Values estimated by a neural network for materials that may not exist

ML-DFT (r2SCAN) gives ScGe on diamond(111) an interface energy of 2.62 J m⁻².
ML-r2SCAN with hybrid band edges predicts that the interface between amorphous La$_{0.5}$Y$_{0.5}$O$_{1.29}$N$_{0.14}$ and GaN (remark: a learned potential made the glass; this method failed a lab check) has a CBO (La$_{0.5}$Y$_{0.5}$O$_{1.29}$N$_{0.14}$ relative to GaN) of 1.25 eV.